Bi2 Ge1 Mg1 (P-1) was studied in ML-r²SCAN+rVV10, where its formation energy per atom equals 0.00 eV/atom.
Within ML-r²SCAN+rVV10, PdTe2(0001) [P-3m1] on top of InBr(010) [Cmcm] (remark: this method failed a lab check) is found to have an interface separation energy of 0.38 J/m2.
Within ML-DFT-r2SCAN, Fe1 Pt9 Ru1 Zn2(110) (F-43m) is found to have a surface energy per unit area of 1.90 J/m2.
Within ML-HSE06 + spin-orbit coupling, the In0.25Al0.375Ga0.375As/InP heterojunction, strained to InAs0.5P0.5 (001) (remark: this method failed a lab check) is found to have a conduction band lineup (InP measured from In0.25Al0.375Ga0.375As) of -0.09 eV.
Within ML-DFT-r2SCAN, Ba1 Ga6 S8 Sn3 Te3 (I-42d) is found to have an average lattice thermal conductivity κL at room temperature without isotope scattering (Boltzmann transport equation, r2SCAN) of 0.84 W/(m·K).
Zr41As34Se25 glass was studied in ML-r²SCAN with HSE06's shift (remark: a learned potential made the glass; this method failed a lab check), where its predicted E_Tauc equals 2.15 eV.
Cr2 F30 Ga3 Sr3 Y2(111) (P1) (from the bulk band edges) was studied in ML-r²SCAN+U, where its ionization energy equals 8.50 eV.
Ge0.7Ta0.2Al0.1O1.05N0.67 glass was studied in ML-DFT-r2SCAN (remark: a learned potential made the glass), where its formation energy per atom equals -1.69 eV/atom.
The Se vacancy in Ag1 Sb1 Se2 (Cc) was studied in ML-r²SCAN with HSE06 band edges (remark: further charges may be stable), where its (+1/0) defect level above the top of the valence band equals 0.47 eV.
Ca1 Mn1 O3(21-31) (R-3) was studied in ML-r²SCAN+U, where its ionization energy equals 5.48 eV.
Within ML-r²SCAN with HSE06 band edges, the Pd3B–GaP(100) interface (remark: this method failed a lab check) is found to have an Ec − EF at the interface of 1.29 eV.
the ScAs–AlN(000-1) interface was studied in ML-r²SCAN with HSE06 band edges (remark: this method failed a lab check), where its Ec − EF at the interface equals 2.37 eV.
Within ML-DFT (LDA), B1 N6 Nb1 Zr4 (P-3m1) is found to have a formation energy per atom of -1.76 eV/atom.
Within ML-r²SCAN+rVV10, Ge1 P4 Sr4 (P-43n) is found to have an electron effective mass m* of 1.27 m0.
a Ba(110) coating on LiTaO3(11−20) was studied in ML-r²SCAN+rVV10 (remark: this method failed a lab check), where its work of interfacial separation per unit area equals 1.40 J/m2.
La2 Mg6 Mo2 N11 (Cmce) was studied in ML-DFT-r2SCAN, where its predicted E_gap equals 0.00 eV.